Estimates, from a fitted model

Columns: ML-estimated volume per atom [Å³]; ML-estimated heat of formation [eV/atom]; ML-estimated indentation hardness [gigapascals]; ML-estimated Debye temperature [K]; ML-estimated thermal conductivity [W/(m K)]
La3TiSb4.5P0.5: 26.8 -1.15 3.93 245 8.9
SmPdPb: 23.1 -0.80 3.12 202 9.9
DyMnTaO: 15.71 -1.45 7.5 300 4.53
BaNaGdSi3O9: 13.94 -3.30 6.2 431 1.57
As10F16Rb5: 20.3 -1.90 1.29 189 1.03
GeIF3: 23.0 -1.97 1.59 153 1.43
BaCF6: 13.51 -2.98 1.26 275 1.89
RbNaSO4 (Pnma): 14.96 -2.09 1.57 342 1.22
Eu10Ba6Sb13 (C2/m): 36.9 -1.25 1.93 175 1.16
Hf5HgIn4: 21.3 -0.31 2.71 236 17.8
CuGa0.7Cr0.3O2: 11.21 -1.64 6.7 453 3.91
CuHgSO: 17.94 -0.44 1.45 177 1.77
Ga2GeO4F2: 10.86 -2.41 9.3 532 7.9
K4Sr6Te3O24: 15.46 -1.81 2.73 334 1.35
Li2HgGeSb4Se10: 25.7 -0.44 1.06 178 0.461
Ca2Ba4Fe3N3O5: 17.10 -1.87 5.5 316 2.08
LiMnBP2O11: 12.47 -2.07 5.3 416 3.56
Ca8Ni8O23: 10.57 -1.89 8.7 504 5.3
Cu2Br2O: 20.0 -0.60 1.68 177 1.89
Ca3Al4O9: 14.15 -3.42 7.3 539 4.88
NaNbAg2S4: 26.4 -0.73 1.53 173 0.97
HPbBrSe: 24.0 -0.49 0.70 125 0.71
SW3: 15.29 -0.12 9.6 273 9.3
GaSI (P21/c): 30.4 -0.78 1.16 166 1.85